Values estimated by a neural network.

BaMnGa<sub>2</sub>Sn (space group Imm2, #44) | ML-r²SCAN | width of the energy range where the principal components of Re ε differ in sign 0.000 eV
La2InTe (space group R3m) | ML-r2SCAN+rVV10 | width of the energy range where the principal components of Re ε differ in sign 0.000 eV